{"compound": "trigonal N2Ti3", "space_group": "P-3m1", "system": "(0001)-oriented surface", "method": "ML-r²SCAN", "r²SCAN adsorption energy of H [eV]": -1.54}
{"compound": "monoclinic ErLiO2", "space_group": "P21/c", "system": "for T = 300 K", "method": "ML-r²SCAN", "monoisotopic lattice thermal conductivity [W/(m K)]": 5.9}
{"compound": "body-centered cubic niobium(100)/palmierite-type Ba3P2O8(0001) Schottky contact", "method": "ML-r2SCAN+rVV10 with HSE06 band edges", "remark": "this method failed a lab check", "electron Schottky barrier [eV]": 2.03}
{"compound": "hexagonal sodium strontium orthoborate", "space_group": "P63/mmc", "method": "ML-r²SCAN", "mh* [m0]": 2.03}
{"compound": "orthorhombic CaF8SnZn2", "space_group": "Cmc21", "method": "ML-r²SCAN", "mh* [m0]": 4.0}
{"compound": "3C-SiC(110) contacted by ZrNi3", "method": "ML-r²SCAN", "energy per unit interface area [J/m^2]": 1.77}
{"compound": "trigonal Mg2Rb3Zn3", "space_group": "P3m1", "method": "ML-r2SCAN+rVV10", "formation energy [eV/atom]": 0.04}
{"compound": "monoclinic BiCo3La3", "space_group": "P21/m", "system": "(010)-oriented surface", "method": "ML-GGA-PBEsol", "electron work function [eV]": 3.16}